tetragonal Ba₁₂HfO₈(O₂)₆ [I4/mmm] by ML-HSE06 => predicted band gap 3.15 eV
hexagonal Al [P6₃/mmc], isolated Ca solute atom by ML-r2SCAN => heat of solution from its element 0.15 eV
tetragonal Zr₅Rh₄Si₄ [I4/m] by ML-r2SCAN => resistivity at 300 K 76 μΩ cm
monoclinic Mg₇HgZn₅₆O₆₄ [Cm], Hg vacancy (V(Hg)), under the most favorable growth conditions for the defect by ML-r2SCAN with HSE06 band edges (remark: further charges may be stable) => formation energy with Fermi level in mid gap 3.11 eV
monoclinic Pt₃Si(10-1) deposited on InSe(0001) (P6₃/mmc) by ML-r2SCAN+rVV10 with HSE06 band edges (remark: this method failed a lab check) => electron barrier 0.06 eV
triclinic YGa₃₁O₄₈ [P1] by ML-r2SCAN => electronic permittivity by r2SCAN 3.96
cubic ZrMn₂ [Fd-3m], one manganese and one zirconium atom with their lattice sites swapped, charge: 0 by ML-r2SCAN => energy to exchange two nearby atoms 1.56 eV
non-crystalline 68.1Y₂O₃–31.9BaO (mol%) by ML-r2SCAN+rVV10 (remark: a learned potential made the glass) => Young's modulus 85 GPa
orthorhombic Ca₅Pt₂Ag₂ [Cmce] by ML-r2SCAN => predicted band gap 0.00 eV
Hf2Mn3Si4 [P-6m2] by ML-r2SCAN => predicted band gap 0.00 eV
a-ZrO₂ with a CdTi overlayer by ML-r2SCAN (remark: a learned potential made the glass) => unrelaxed work of separation 2.34 J/m²
Hf3Ti9N2O4 [C2221] by ML-HSE06 => predicted band gap 0.00 eV
monoclinic CuRu(AsO₄)₂ [C2/m], temp. 300 K by ML-r2SCAN => isotopically pure lattice thermal conductivity 4.9 W/(m K)
MnCo6P8Ru [Pm] by ML-r2SCAN => shear modulus 125 GPa
monoclinic Na₂MgGe₇WO₁₇ [P2/c] by ML-r2SCAN => electron effective mass 0.60 m_e
Ca3Cu2Zn2As4 [P-3m1], interstitial Li, in the growth that favours it most by ML-r2SCAN with HSE06 band edges (remark: further charges may be stable) => formation energy with Fermi level in mid gap 1.54 eV
non-crystalline Al₂₃In₁₃Te₆₄ by ML-r2SCAN with HSE06's shift (remark: a learned potential made the glass; this method failed a lab check) => predicted Tauc gap 1.14 eV
monoclinic As₂Te₃(001)/hexagonal BeO(10-10) interface by ML-r2SCAN+rVV10 with HSE06 band edges => valence offset (film less substrate) 3.60 eV
amorphous Hf73Ni22Si5 oxide by ML-r2SCAN+rVV10 (remark: a learned potential made the glass) => density 8.70 g/cm³
In₀.₈₁₂₅Ga₀.₁₈₇₅As₀.₅P₀.₅/GaAs heterojunction on a (110) Al₀.₉₃₇₅Ga₀.₀₆₂₅P substrate by ML-HSE06 + spin-orbit coupling (remark: this method failed a lab check) => hole barrier from the first layer into the second 0.06 eV
orthorhombic Na₆SeS₅ [C222] by ML-r2SCAN+rVV10 => shear modulus 15.2 GPa
a-Fe₆₈Hf₁₆Ni₁₆ by ML-r2SCAN (remark: a learned potential made the glass) => formation energy 0.01 eV/atom
Hf6Zr3Ti2O22 [P-3m1] by ML-r2SCAN+rVV10 => predicted band gap 2.95 eV
rhombohedral AlCu₃Ni₁₂Sn₂Pt₆ [R-3m] by ML-r2SCAN => plasma frequency 3.84 eV